Machine-learning estimates, not calculations

The Ge–Se complex (GeSi–SeC) in 3C-silicon carbide was studied in ML-estimated HSE06 hybrid DFT, where its pair binding energy (positive if bound) for neutral pair from neutral constituents equals -0.09 eV.

The As–Na complex (As_O–Naᵢ) in monoclinic hafnium oxide was studied in ML-HSE06 hybrid DFT (remark: shallow levels aren't counted), where its (2+/0) thermodynamic transition level above the valence band edge equals 2.2 eV.

Within ML-predicted HSE06 hybrid DFT, the C–Cr complex (C_Al–Crᵢ) in theta-alumina (remark: shallow levels aren't counted) is found to have a (3+/2+) thermodynamic transition level above the valence band edge of 2.15 eV.

Within ML-predicted HSE06 hybrid DFT, the Mo–Cu complex (Mo_Ga–Cuᵢ) in wurtzite gallium nitride (P6₃mc) is found to have a pair binding energy (positive if bound) for Fermi energy at mid-gap of 0.1 eV.

The Co–Si complex (Coᵢ–Siᵢ) in diamond cubic silicon (Fd-3m) was studied in estimated HSE06 hybrid DFT (remark: shallow levels aren't counted), where its (1+/0) thermodynamic transition level above the valence band edge equals 0.56 eV.